These calculated values have been blurred a little, so none is exact

Compound, Space group, System, Functional, Remark, Result
monoclinic HfO₂, -, silicon dopant on a hafnium site adjacent to a tungsten dopant on a hafnium site, approximate HSE06 hybrid DFT, -, ε(0/-) − Ev 4.43 eV
α-quartz SiO₂, -, arsenic dopant on a silicon site adjacent to a boron dopant on a silicon site, approximate HSE06 hybrid DFT, the host may rearrange around As_Si–B_Si(-2), ε(0/2-) − Ev 5.71 eV
bixbyite In₂O₃, Ia-3, germanium dopant on an indium site adjacent to fluorine in an interstitial position, approximate HSE06 hybrid DFT, Ge_In–F_i can rearrange into a lower defect, ε(+/0) − Ev 0.49 eV
2H-MoS2, P63/mmc, F on S's site, approximate HSE06 hybrid DFT, -, ε(0/-) − Ev 1.23 eV